Estimates, from a fitted model

Columns: ML-estimated thermal conductivity [W/(m K)]; ML-estimated melting point [kelvins]; ML-estimated atomic volume [Å³/atom]
ErNiO: 16.0 1944 13.8
InGe: 16.5 471 25
Ga0.83Se0.17: 9.0 624 22
CaGeAg2S4 (I222): 0.65 1140 22
Pt3Sb: 3.49 1454 16.3
Zn2Ru: 28.8 1375 13.9
CuZnO2: 6.4 1568 10.8
Au0.08BiLi0.92Mn (F-43m): 2.79 977 22
Ta0.3Nb0.7Si2: 21.4 2226 14.5
LaCoSe2O: 1.67 1401 19.1
Nd3Cr5O12: 4.51 2458 11.7
CsGaF4: 1.65 916 16.8
Na2FeCl4: 1.16 757 23
NaEr0.96Ho0.04Se2: 2.47 1730 25
Er2Yb2Sc2Si6O21: 4.13 2173 12.3
LiY0.92Lu0.08F4: 5.0 1102 11.9
YAsS: 3.45 1900 20
Sr2B2PbO6: 1.42 1469 13.9
Zr0.5Ti0.5NiAs (F-43m): 4.64 1710 14.7
HfC0.9573Au0.0097: 35.5 4128 12.8
HfRhAl: 12.0 1914 16.8
RbBa2S3 (Cmcm): 1.56 1579 33
Sn0.74Ge0.26Te: 1.12 860 31
BaHo2Se4 (Pnma): 1.36 1853 28